compound  space group  case  theory  remark  result
C2/m Ni3Sn4(001) on Fdd2 Sr3P4(010)  -  -  ML-r²SCAN+rVV10 with HSE06 band edges  this method failed a lab check  n-type Schottky barrier height 0.62 eV
2L-InP2N2H2S2Cl  -  -  ML-r²SCAN+rVV10  this method failed a lab check  interlayer separation energy 0.268 J m⁻²
CsSc2SbO6  R-3  -  ML-r²SCAN  -  E_form -2.77 eV per atom
cubic SrHg(110)/hexagonal MoSe2(0001) stack  -  -  ML-r²SCAN+rVV10  this method failed a lab check  work of interfacial separation 0.75 J m⁻²
rhombohedral molybdenum diselenide (MoSe2)  R3m  Co substituting for Mo (Co_{Mo})  ML-HSE  further charges may be stable  ε(0/-) − Ev 0.49 eV
NiTaSi amorphous alloy (atomic ratio Ni:Ta:Si = 74:4:22)  -  -  ML-r²SCAN  a learned potential made the glass  energy of formation ΔEf -0.30 eV per atom
amorphous Mg55Sb45 oxynitride with 12% N  -  -  ML-r²SCAN  a learned potential made the glass  per-atom formation energy -2.10 eV per atom
a-AsSe (atomic ratio As:Se = 59:41)  -  -  ML-r²SCAN+rVV10  a learned potential made the glass  dens. 4.50 g/cm³
orthorhombic Ba2ScInS5(100) surface  Cmc21  -  ML-r²SCAN+rVV10  -  ionization energy 5.11 eV
Sr3SiI2  P63cm  neutral Sr vacancy, Sr-rich  ML-r²SCAN+rVV10  -  defect formation energy 2.34 eV
orthorhombic Rb2Cu(CO3)2  Fdd2  -  ML-r²SCAN and HSE06  -  ε(0) 5.36
a-Si24.7Ti8.7O66.7  -  -  an ML model of a learned potential  -  dens. 2.46 g/cm³